Rough figures, taken from calculations and perturbed at random

Formula, Space group, Case, Method, Remark, Result
zinc-blende InP, F-43m, Se on P's site next to Sn on In's site, approximate HSE, -, binding energy of the complex for neutral defects (energy released on pairing) -0.36 eV
zircon (ZrSiO4), -, complex of a vacant O site and Al on the Si site, approximate HSE, -, binding energy of the complex for Al_Si⁻¹ + Va_O⁻¹ ⇌ (Al_Si–Va_O)⁻² (energy released on pairing) -0.15 eV
bixbyite In2O3, Ia-3, complex of Ga on the In site and Al on the In site, approximate HSE, -, binding energy of the complex for Al_In⁰ + Ga_In⁰ ⇌ (Al_In–Ga_In)⁰ (energy released on pairing) -0.43 eV
C, Fd-3m, complex of a Sn substitutional and a Mg substitutional, approximate HSE, -, binding energy of the complex for Fermi energy at the valence band edge (energy released on pairing) 4.63 eV
cassiterite (SnO2), -, complex of Zn on the Sn site and N on the O site, approximate HSE, -, binding energy of the complex for N_O⁰ + Zn_Sn⁻² ⇌ (N_O–Zn_Sn)⁻² (energy released on pairing) 0.2 eV
monoclinic Ga2O3, -, complex of In on the Ga site and Al on the Ga site, approximate HSE, -, binding energy of the complex for Al_Ga⁰ + In_Ga⁰ ⇌ (Al_Ga–In_Ga)⁰ (energy released on pairing) 0.42 eV
beta-Si3N4, -, complex of Ti on the Si site and Ge on the Si site, approximate HSE, -, binding energy of the complex for Ge_Si⁰ + Ti_Si⁻¹ ⇌ (Ge_Si–Ti_Si)⁻¹ (energy released on pairing) -0.18 eV
zincblende Si0.5Ge0.5, -, "complex of F in an interstitial position and B on the Ge site, chemically ordered alloy", approximate HSE, B_Ge–F_i(0) can rearrange into a lower defect; B_Ge–F_i can rearrange into a lower defect; F_i can rearrange into a lower defect, binding energy of the complex for neutral defects (energy released on pairing) 1.97 eV
Si, -, complex of a Te substitutional and an Au substitutional, approximate HSE, -, binding energy of the complex for Fermi energy at the valence band edge (energy released on pairing) 0.99 eV
InGaZnO4, P2/m, "complex of Si on the Ga site and Hf on the In site, chemically ordered alloy", approximate HSE, -, binding energy of the complex for Fermi energy at the valence band edge (energy released on pairing) 0.12 eV
monoclinic HfO2, P21/c, interstitial N next to interstitial N, approximate HSE, N_i can rearrange into a lower defect, binding energy of the complex for N_i⁺² + N_i⁺² ⇌ (N_i–N_i)⁺⁴ (energy released on pairing) -0.15 eV
CaF2, Fm-3m, complex of H in an interstitial position and a F interstitial, approximate HSE, -, binding energy of the complex for F_i⁻¹ + H_i⁺¹ ⇌ (F_i–H_i)⁰ (energy released on pairing) 1.18 eV
A-La2O3, -, complex of a vacant La site and Sr on the La site, approximate HSE, Sr_La–v_La(+1) can rearrange into a lower defect; the host may rearrange around Sr_La–v_La(+1); a lower state of Sr_La–v_La(+1) may be missing; the host may rearrange around Sr_La(+1); the host may rearrange around v_La(0), binding energy of the complex for Fermi level at the host's own trapped hole's level (energy released on pairing) 1.73 eV
rutile GeO2, P42/mnm, complex of a vacant O site and N on the O site, approximate HSE, N_O–v_O(+4) may not be converged, binding energy of the complex for N_O⁺² + Va_O⁺² ⇌ (N_O–Va_O)⁺⁴ (energy released on pairing) -0.08 eV
GaN, -, complex of a vacant Ga site and Al on the Ga site, approximate HSE, -, binding energy of the complex for neutral defects (energy released on pairing) 0.27 eV
Ge, -, complex of Li in an interstitial position and an In substitutional, approximate HSE, -, binding energy of the complex for Fermi energy at mid-gap (energy released on pairing) 0.72 eV
2H-MoS2, -, complex of H in an interstitial position and N on the S site, approximate HSE, -, binding energy of the complex for Fermi energy at the valence band edge (energy released on pairing) 2.7 eV
zinc-blende AlAs, F-43m, C on As's site next to a vacancy of As, approximate HSE, -, binding energy of the complex for neutral defects (energy released on pairing) 2.06 eV
α-quartz SiO2, P3221, B on Si's site next to C on O's site, approximate HSE, -, binding energy of the complex for B_Si⁻¹ + C_O⁺² ⇌ (B_Si–C_O)⁺¹ (energy released on pairing) 4.61 eV
MgO, -, complex of a vacant Mg site and Ga on the Mg site, approximate HSE, -, binding energy of the complex for Ga_Mg⁻¹ + Va_Mg⁻² ⇌ (Ga_Mg–Va_Mg)⁻³ (energy released on pairing) -0.73 eV
ordered Hf0.5Zr0.5O2, Pc, "complex of Y on the Hf site and C on the O site, chemically ordered alloy", approximate HSE, -, binding energy of the complex for C_O⁰ + Y_Hf⁻¹ ⇌ (C_O–Y_Hf)⁻¹ (energy released on pairing) 0.75 eV
theta-Al2O3, C2/m, Ga on Al's site next to a vacancy of O, approximate HSE, -, binding energy of the complex for Ga_Al⁰ + Va_O⁻¹ ⇌ (Ga_Al–Va_O)⁻¹ (energy released on pairing) 0.84 eV
zinc-blende GaP, F-43m, N on P's site next to Zn on Ga's site, approximate HSE, -, binding energy of the complex for neutral defects (energy released on pairing) 0.47 eV
α-SnO, P4/nmm, K on Sn's site next to a vacancy of O, approximate HSE, -, binding energy of the complex for neutral defects (energy released on pairing) 0.06 eV
rutile TiO2, P42/mnm, Nb on Ti's site next to interstitial H, approximate HSE, sensitive to the host's soft mode, binding energy of the complex for neutral defects (energy released on pairing) 0.33 eV
CdTe, -, complex of a vacant Te site and a vacant Cd site, approximate HSE, -, binding energy of the complex for Va_Cd⁰ + Va_Te⁺² ⇌ (Va_Cd–Va_Te)⁺² (energy released on pairing) 0.86 eV